Rough figures, taken from calculations and perturbed at random

crystal  space group  system  functional  remark  result
α-quartz SiO2  P3221  As on Si's site next to C on O's site  approximate HSE06  As_Si–C_O can rearrange into a lower defect  association energy (neutral defects, isolated defects minus complex) 3.51 eV
polar orthorhombic hafnium oxide  -  Si_i diffusion, net charge +4  approximate r2SCAN  -  E_m along [0 0 1] 2.18 eV
zinc blende Si0.5Ge0.5  F-43m  B on the Ge site adjacent to the Si vacancy, ordered arrangement of the alloy atoms  approximate HSE06  at or just beyond a band edge in HSE06  ε(2-/3-) − E_v 1.17 eV
HfZrO4  Pc  Y on Zr's site next to a vacancy of O, an ordered alloy  approximate HSE06  -  ε(1-/3-) − E_v 5.28 eV
alpha-alumina  -  Ti on the Al site adjacent to Zr on the Al site  approximate HSE06  -  association energy (Ti_Al′ + Zr_Al′ → (Ti_Al–Zr_Al)′′, isolated defects minus complex) 0.62 eV
zinc blende boron nitride  -  migration of the Fe_B–V_B pair, triply negative, unpaired electrons: 1  approximate r2SCAN  -  3D migration barrier 5.23 eV
wurtzite aluminum nitride  P63mc  Ca on the Al site adjacent to Zn on the Al site  approximate HSE06  -  association energy (Ca_Al^{•} + Zn_Al^{×} → (Ca_Al–Zn_Al)^{•}, isolated defects minus complex) -0.22 eV
wurtzite GaN  P63mc  P on N's site next to Sc on Ga's site  approximate HSE06  -  association energy (P_N^{•} + Sc_Ga^{×} → (P_N–Sc_Ga)^{•}, isolated defects minus complex) -0.49 eV
diamond-cubic silicon  -  Zn_i diffusion, net charge 0  approximate r2SCAN  -  3D migration barrier 0.5 eV
wurtzite zinc oxide  -  Cu_i diffusion, singly positive  approximate r2SCAN  -  ΔE_m for migration in the (0 0 1) plane 0.04 eV
m-zirconia  -  C on the O site adjacent to Sc on the Zr site  approximate HSE06  -  ε(1+/3-) − E_v 3.23 eV
bixbyite yttrium oxide  -  N on the O site adjacent to the O vacancy  approximate HSE06  -  ε(0/1-) − E_v 4.94 eV
zinc blende gallium arsenide  F-43m  Mg on the Ga site adjacent to the Ga vacancy  approximate HSE06  Mg_Ga–v_Ga can rearrange into a lower defect  E_c − ε(2-/3-) 0.28 eV
cubic boron arsenide  -  Si on the B site adjacent to Si on the B site  approximate HSE06  -  association energy (neutral defects, isolated defects minus complex) -0.33 eV
4H-silicon carbide  -  B on the C site adjacent to interstitial C  approximate HSE06  B_C–C_i(+2) has rearranged away from the named sites  association energy (B_C^{×} + C_i^{••} → (B_C–C_i)^{••}, isolated defects minus complex) 4.69 eV
zircon-type ZrSiO4  -  Hf_i diffusion, doubly positive  approximate HSE06  In r2SCAN a form with the displaced host atom further from the guest, or the host further rearranged, lies up to 0.1 eV below the lowest compact form  E_m along [0 0 1] 0.61 eV